Rough figures, taken from calculations and perturbed at random

approximate HSE06 hybrid DFT gives a substitutional N impurity at the P site paired with an In vacancy defect in zinc-blende indium phosphide (space group F-43m) (remark: N_P–v_In(+3) can rearrange into a lower defect; the host may rearrange around N_P–v_In(+3); N_P–v_In(+1) can rearrange into a lower defect; the host may rearrange around N_P–v_In(+1); N_P–v_In can rearrange into a lower defect) a (3+/+) thermodynamic transition level above the valence band edge of 0.83 eV. approximate HSE06 hybrid DFT gives an Al vacancy defect paired with interstitial H in rhombohedral lanthanum aluminate (remark: at or just beyond a band edge in HSE06) a (2-/4-) thermodynamic transition level above the valence band edge of 5.45 eV. approximate HSE06 hybrid DFT predicts that Si vacancy in diamond cubic Si (space group Fd-3m) (remark: the host may rearrange around v_Si(-2)) has a (-/2-) thermodynamic transition level above the valence band edge of 1.05 eV. approximate HSE06 hybrid DFT gives a substitutional O impurity at the C site paired with a substitutional O impurity at the C site in 4H-silicon carbide (space group P6_3mc) a (2+/0) thermodynamic transition level above the valence band edge of 2.19 eV. approximate HSE06 hybrid DFT predicts that a substitutional As impurity at the N site paired with a substitutional Li impurity at the Ga site in wurtzite gallium nitride (space group P6_3mc) (remark: As_N–Li_Ga can rearrange into a lower defect) has a (-/2-) thermodynamic transition level above the valence band edge of 1.84 eV. approximate HSE06 hybrid DFT gives a Ca vacancy defect in calcium fluoride (CaF2) (space group Fm-3m) (remark: the host may rearrange around v_Ca(+1); a lower state of v_Ca(+1) may be missing; the host may rearrange around v_Ca(0)) a (+/0) thermodynamic transition level above the valence band edge of 1.3 eV. approximate HSE06 hybrid DFT predicts that In on Sn's site next to N on O's site in α-SnO (space group P4/nmm) has a (-/2-) thermodynamic transition level above the valence band edge of 0.74 eV. approximate HSE06 hybrid DFT predicts that a substitutional N impurity at the O site paired with a substitutional Y impurity at the Hf site in hafnium oxide (HfO2) (space group Pca2_1) (remark: N_O–Y_Hf(+4) has rearranged away from the named sites; N_O–Y_Hf(+4) may not be converged) has a (4+/2+) thermodynamic transition level above the valence band edge of 0.82 eV. approximate HSE06 hybrid DFT predicts that a substitutional Ca impurity at the Al site paired with a substitutional Zn impurity at the Al site in wurtzite aluminum nitride (space group P6_3mc) has a (-/2-) thermodynamic transition level above the valence band edge of 2.36 eV. approximate HSE06 hybrid DFT gives a substitutional Be impurity at the B site paired with a substitutional C impurity at the N site in c-boron nitride a (0/-) thermodynamic transition level above the valence band edge of 1.61 eV. approximate HSE06 hybrid DFT gives a substitutional C impurity at the O site paired with a substitutional C impurity at the O site in m-zirconia (remark: a level of C_O–C_O may be missing) a (4+/2+) thermodynamic transition level above the valence band edge of 1.95 eV. approximate HSE06 hybrid DFT predicts that a substitutional Mg impurity at the Ti site paired with a substitutional Mg impurity at the Ti site in anatase titanium dioxide (remark: the host may rearrange around Mg_Ti–Mg_Ti(-1)) has a (-/4-) thermodynamic transition level above the valence band edge of 1.86 eV. approximate HSE06 hybrid DFT predicts that a substitutional C impurity at the O site paired with a substitutional Zn impurity at the Al site in α-alumina (space group R-3c) (remark: C_O–Zn_Al(-2) is lower with its parts further apart; C_O–Zn_Al(-3) has rearranged away from the named sites) has a (2-/3-) thermodynamic transition level above the valence band edge of 4.58 eV. approximate HSE06 hybrid DFT gives a substitutional Ag impurity at the Cd site paired with a substitutional P impurity at the Te site in zinc-blende cadmium telluride (remark: the host may rearrange around Ag_Cd–P_Te(0)) a (2+/0) thermodynamic transition level above the valence band edge of 0.19 eV. approximate HSE06 hybrid DFT gives a substitutional W impurity at the Hf site paired with a Hf vacancy defect in HZO (HfZrO4) (space group Pc) (alloy with ordered site occupancy) (remark: W_Hf–v_Hf(-4) may not be converged; W_Hf–v_Hf can rearrange into a lower defect; a level of W_Hf–v_Hf may be missing) a (3-/4-) thermodynamic transition level above the valence band edge of 4.99 eV. approximate HSE06 hybrid DFT predicts that a substitutional C impurity at the Si site paired with a substitutional Sn impurity at the Si site in low quartz (silica) has a (+/0) thermodynamic transition level above the valence band edge of 1.01 eV.